crystal & space group & system & functional & remark & result \\
\hline
Zr6ZnGa & Fm-3m & - & ML-DFT-r2SCAN & - & DOS at the Fermi level (SOC included) 0.85 per eV per atom \\
monoclinic Si$_{2}$RuNi$_{6}$ & C2/m & - & ML-DFT-r2SCAN & - & ρλ 12.4 ×10⁻¹⁶ Ω m² \\
ZrGa on Cd2SeTe(110) & - & - & ML-r²SCAN with HSE06 band edges & this method failed a lab check & barrier height Φ$_{Bp}$ 1.32 eV \\
LiMnP & P4/nmm & - & ML-DFT-r2SCAN & - & estimated volumetric deformation potential of the energy gap 2.44 eV \\
cubic C$_{20}$H$_{42}$S$_{2}$ & I$\bar{4}$3m & - & ML-r²SCAN+rVV10 and r²SCAN & - & combined IR intensity of all vibrational modes 3605 km/mol \\
monoclinic Ca$_{2}$CoIn$_{3}$ & Cm & - & ML-DFT-r2SCAN & - & spectral width of the hyperbolic regime 0.000 eV \\
Bi2Sn2O7 & Cc & at 300 K & ML-DFT-r2SCAN & - & percent of lattice heat conduction due to interband phonon tunneling 34.7 \\
tetragonal Rb$_{2}$PtI$_{2}$Br$_{4}$ & I4/mmm & - & ML-r²SCAN+rVV10 & - & vibrational energy at 0 K 17.3 meV/atom \\
Cu2CrO4(SO3) & P21/c & - & ML-r²SCAN+rVV10 shifted to the HSE06 gap & - & long-wavelength Δn 0.212 \\
triclinic Li$_{5}$H$_{29}$I$_{2}$O$_{24}$ & P$\bar{1}$ & - & ML-r²SCAN+rVV10 & - & amorphous limit of the lattice thermal conductivity 1.23 W m⁻¹ K⁻¹ \\
triclinic Mg$_{4}$Ti$_{5}$Cu$_{6}$Mo$_{5}$O$_{30}$ & P$\bar{1}$ & - & ML-r²SCAN+U & - & elastic constant C$_{13}$ 116 GPa \\
trigonal Sr$_{5}$O$_{4}$(OH)$_{2}$ & P$\bar{3}$m1 & - & ML-r²SCAN+rVV10 shifted to the HSE06 gap & - & Abbe number (ν$_{d}$) 39.4 \\
triclinic Ba$_{2}$CaSb$_{4}$Se$_{4}$F$_{10}$ & P$\bar{1}$ & - & ML-r²SCAN+rVV10 & - & energy separation ΔE to the next valence band 0.236 eV \\
MgAg3Zn4 & Immm & - & ML-DFT-r2SCAN & - & lowest principal unscreened plasma frequency 7.95 eV \\
trigonal KAg$_{3}$Mn(CN)$_{6}$ & P312 & - & ML-DFT-r2SCAN & - & gap to the next-higher conduction band in the same spin channel 0.41 eV \\
VNbGe₂Se₂ & P4mm, no. 99 & - & ML-DFT-r2SCAN & - & v$_{l}$ 4.75 km s⁻¹ \\